crystal	functional	remark	material density [g/cc]
amorphous Zr52Ti23Si13B12 oxide	ML-r²SCAN+rVV10	a learned potential made the glass	4.38
amorphous Co0.46B0.36Mo0.18	ML-DFT (r2SCAN)	a learned potential made the glass	8.32
amorphous W57Y22Si21	ML-DFT (r2SCAN)	a learned potential made the glass	11.52
amorphous Ge24Se66S10	ML-r²SCAN+rVV10	a learned potential made the glass	3.93
amorphous Co0.68B0.2Ti0.12	ML-DFT (r2SCAN)	a learned potential made the glass	7.75
amorphous Ge3S67Mg30	ML-r²SCAN+rVV10	a learned potential made the glass	2.47
amorphous Nb97In3 oxide	ML-r²SCAN+rVV10	a learned potential made the glass	4.17
amorphous lanthanum aluminum silicon oxynitride (Al/(La+Al+Si) = 0.22, Si/(La+Al+Si) = 0.22, N/(N+O) = 0.48)	ML-r²SCAN+rVV10	a learned potential made the glass	5.24